Estimated by a model fitted to DFT

When rhombohedral sodium lutetium sulfide (10-14) deposited on cubic indium antimonide (110) is calculated with ML-r²SCAN+rVV10, the work of separation is 0.3 J/m².
We ran ML-r²SCAN+rVV10 on tetragonal ditantalum silicide (101) deposited on cubic sodium bromide (100) (remark: this method failed a lab check: work of separation) and found that its work of separation is 0.65 J/m².
When Im-3m Ta(100) on P4/mmm CoPt(101) is calculated with ML-r²SCAN+rVV10, the work of separation is 4.72 J/m².
When I4/mmm In(001) on Pnnm CuSe2(010) is calculated with ML-r²SCAN+rVV10, the work of separation is 1.09 J/m².